Estimates for ideal, clean interfaces

Q: What does ML-predicted r2SCAN+rVV10 give for rhombohedral CsGeI$_3$(11$\bar{2}$0) grown on tetragonal LaOCl(001)?
A: The work of separation is 0.19 J m-2.

Task: estimate the ML-predicted r2SCAN+rVV10 result for fcc Au(100) grown on tetragonal PdS(001) (remark: this method failed a lab check: work of separation).
Answer: work of separation 1.6 J m-2